These calculated values have been blurred a little, so none is exact.

For monolayer PdS2 on Pt3Sn(111), the ideal work of separation (unrelaxed) expected from approximate r²SCAN+rVV10 is 1.0 J m⁻².
Modelling NbTi on amorphous ZrO2 (remark: a learned potential made the glass) with approximate r2SCAN meta-GGA, one finds that the work of separation W_sep without relaxation is 4.60 J m⁻².
Approximate r2SCAN meta-GGA predicts the work of separation W_sep without relaxation for a FeZn gate on a-Al2O3 (remark: a learned potential made the glass) to be 1.4 J m⁻².
What does approximate r²SCAN+rVV10 give for the ideal work of separation (unrelaxed) of monolayer HfSe2 on HfSiS? about 0.5 J m⁻².
[approximate r²SCAN+rVV10] The ideal work of separation (unrelaxed) for monolayer HfS2 on TaSe2 is about 0.52 J m⁻².
In this work, the ideal work of separation (unrelaxed) for monolayer SnSe on Hf(10-10) (remark: the sheet didn't stay whole) at the approximate r²SCAN+rVV10 level is about 4.2 J m⁻².
In this work, the work of separation W_sep without relaxation for crystalline Zr on amorphous Al2O3 with 2 O/nm² between them (remark: a learned potential made the glass) at the approximate r2SCAN meta-GGA level is 3.55 J m⁻².
Approximate r2SCAN meta-GGA work of separation W_sep without relaxation for a crystalline V3Mo gate on a-ZrO2, interfacial oxygen 4.5 nm⁻² (remark: a learned potential made the glass): 4.23 J m⁻².
This section concerns monolayer antimonene on Al(110), whose ideal work of separation (unrelaxed) in approximate r²SCAN+rVV10 is 0.62 J m⁻².
Approximate r2SCAN meta-GGA | a crystalline Hf3YC4 gate on a-ZrO2, interfacial oxygen 7 nm⁻² (remark: a learned potential made the glass) | work of separation W_sep without relaxation | about 3.1 J m⁻²
In approximate r²SCAN+rVV10, the ideal work of separation (unrelaxed) associated with the Ti3C2Cl2/1L α-In2Se3 (octahedral In down) contact is 0.06 J m⁻².
Approximate r2SCAN meta-GGA predicts the work of separation W_sep without relaxation for a Mo3Mn gate on a-ZrO2 (remark: a learned potential made the glass) to be about 2.87 J m⁻².
Evaluating the work of separation W_sep without relaxation for a Lu3W gate on a-SiO2 (remark: a learned potential made the glass) with approximate r2SCAN meta-GGA gives 2.9 J m⁻².
For the ideal work of separation (unrelaxed) of the Ru(10-10)/1L HfSe2 contact, approximate r²SCAN+rVV10 yields 1.37 J m⁻².
For a Ni3Sc gate on a-Al2O3 (remark: a learned potential made the glass), the work of separation W_sep without relaxation expected from approximate r2SCAN meta-GGA is 2.9 J m⁻².
The approximate r²SCAN+rVV10 value of the ideal work of separation (unrelaxed) for the 1T-TaS2/1L h-BN contact is about 0.19 J m⁻².
